Learned estimates of DFT results for possibly hypothetical materials (not calculations).

| Crystal | Space group | Method | Estimated band gap [eV] |
|---|---|---|---|
| CeGaBr₆ | P3̄1m | ML-HSE06 | 3.32 |
| C₇H₅KO₅S | P1̄ | ML-HSE06 | 4.57 |
| LiY8Cu3P4O8 | Fdd2 | ML-HSE06 | 1.23 |
| Hf₂BeSiSn₂O₉ | Pm3̄m | ML-DD-RSH-CAM with spin-orbit coupling | 3.60 |
| ThCoAs | F4̄3m | ML-HSE06 | 1.17 |
| TaVFe₂Se₈ | P6̄m2 | ML-HSE06 | 0.00 |
| BaSrTiSe₄ | P2₁/m | ML-HSE06+D3 | 2.57 |
| InP₂SeSCl₅ | P1̄ | ML-HSE06 | 3.17 |
| Sr₃SbTe₂As₂Se₄F₃ | Pm | ML-HSE06 | 0.71 |
| Ta3TiNb3GaO12 | P3m1 | ML-HSE06 | 0.62 |
| Bi7Se11 | P-3m1 | ML-HSE06 | 0.00 |
| N₂FeSi | P4/mmm | ML-HSE06 | 0.18 |
| Mg₂ZrSnO₆ | R3 | ML-G0W0 with spin-orbit coupling | 6.33 |
| PdCo₂Ge | Cmcm | ML-HSE06 | 0.00 |
| ZnAs3O9 | Cc | ML-HSE06 | 0.69 |
| YAu₃F₁₂ | R3̄c | ML-HSE06 | 4.40 |